Neural-network predictions for real and hypothetical materials (not calculations)

## Y₂CuZn₃ [Pmm2]
ML-r2SCAN results
Drude plasma frequency: 4.75 eV

## Pt₂GaAl [Pmm2]
ML-r2SCAN results
Drude plasma frequency: 5.95 eV

## MnPd8In2 [Pc]
ML-r2SCAN results
Drude plasma frequency: 3.73 eV

## Al₄Co₃Pt [R3̄m]
ML-r2SCAN results
Drude plasma frequency: 4.69 eV